Machine-learning estimates, not calculations

| compound | method | separation work [J/m2] |
|---|---|---|
| Pm-3m LaPd3(110) on Pm-3m TiRu(110) | ML-estimated r2SCAN+rVV10 | 4 |